Calculated results with some random noise added

When one Cd atom in place of a host In atom with the P monovacancy as its nearest neighbour in zinc-blende InP is calculated with approximate HSE06, the binding energy (positive if they attract) (Cd_In(-1) + v_P(+1) → Cd_In–v_P(0)) is 0.71 eV.
We ran approximate HSE06 on a F_i interstitial beside a vacancy on the Ge site in diamond-cubic Ge in Fd-3m and found that its complex binding energy, v_Ge(-1) + F_i(+1) → v_Ge–F_i(0) is 2.05 eV.
We ran approximate HSE06 on a vacancy on the N site beside a Mg atom occupying an Al site in wurtzite AlN in P63mc and found that its Fermi-level-dependent binding energy at mid-gap is 1.36 eV.
We ran approximate HSE06 on the Ca-on-Hf substitution and W at a site normally held by Hf side by side in baddeleyite-type HfO2 (remark: the host may rearrange around Ca_Hf–W_Hf(+3); the host may rearrange around Ca_Hf(0)) and found that its energy lowering upon pairing, Ca_Hf(0) + W_Hf(+2) + h⁺ → Ca_Hf–W_Hf(+3) is 0.53 eV.
We ran approximate HSE06 on the 1NN complex of the F_N substitutional defect with the Sc_Ga substitutional defect in wurtzite GaN in P63mc and found that its pair binding energy for a Fermi level at the valence band's top is 0.58 eV.
When the Ga_Sn substitutional defect directly beside substitutional Sb on the Sn site in rutile SnO2 in P42/mnm is calculated with approximate HSE06, the binding energy with pair and constituents neutral is 2.86 eV.
We ran approximate HSE06 on a complex of the O vacancy and the F-on-O substitution at nearest-neighbour separation in wurtzite BeO and found that its fixed-charge binding energy (q = +3) is -1.39 eV.
When the nearest-neighbour configuration of Na at an interstitial site and a single Sn atom replacing Si in diamond cubic Si in Fd-3m is calculated with approximate HSE06, the binding energy (positive if they attract) (between neutral defects) is 0.17 eV.
We ran approximate HSE06 on the Al_Si-P_Si pair in ZrSiO4 in I41/amd and found that its binding energy of the complex formed via Al_Si(-1) + P_Si(-1) → Al_Si–P_Si(-2) is -0.41 eV.
We ran approximate HSE06 on a nearest-neighbor pair of a titanium vacancy and a lanthanum atom occupying a strontium site in tetragonal SrTiO3 (remark: sensitive to the host's soft mode; the perfect host can distort, which the reference lacks; La_Sr–v_Ti can rearrange into a lower defect; v_Ti can rearrange into a lower defect) and found that its reaction energy gain for La_Sr(+1) + v_Ti(-4) → La_Sr–v_Ti(-3) is -0.07 eV.
When interstitial C next to interstitial N in 4H-SiC in P63mc is calculated with approximate HSE06 (remark: N_i can rearrange into a lower defect), the charge-conserving binding energy for C_i(+1) + N_i(0) → C_i–N_i(+1) is 4.63 eV.
When a B_Si substitution next to Ti on the Si site in beta-Si3N4 is calculated with approximate HSE06, the reaction energy gain for B_Si(0) + Ti_Si(0) → B_Si–Ti_Si(0) is 0.04 eV.